However they are worded, all statements below give machine-learned estimates of the named method's results, not calculations or measurements. Some random noise has been added.

The predicted neutral-pair binding energy (positive when the pair is more stable than its separate neutral parts) for Ta at an interstitial site adjacent to Te on the P sublattice in zinc-blende InP, using ML-predicted HSE06, is -0.5 eV.
Here the defect-pair binding energy (all species neutral, positive for attraction) for Ru at an interstitial site immediately neighbouring Al occupying one Si site in 3C-SiC is given by ML-predicted HSE06 as about 3.4 eV.
Question: For the nearest-neighbour configuration of the Ti_i defect and Mg substituting for Si in Si (Fd-3m), what is the neutral-pair binding energy in ML-predicted HSE06? Answer: 2.4 eV.
Evaluating the work of separation (relaxed, with the impurity staying on whichever surface gives the lower energy) for the Cr(110)/fluorite-type SrF2(111) interface with a sheet density of 1.3e15 F atoms per cm² (remark: this method failed a lab check: a work of adhesion's change between two substrates) with ML-predicted r2SCAN+rVV10 gives 0.5 J/m².
For a vacant Hf site directly beside one S atom in an interstitial position in polar orthorhombic HfO2, we find the ML-predicted HSE06 pair stabilization energy (energy saved by combining two neutral defects into a neutral complex) to be about 8.99 eV.
Q: What is the ML-predicted r2SCAN relaxed work of separation (impurity left on the energetically preferred surface) for In2O3(0001) (corundum structure) coated with Pt(001), with 3.8 atoms of H per square nanometre at the boundary (remark: not checked against measurements)? A: about 1.1 J/m².
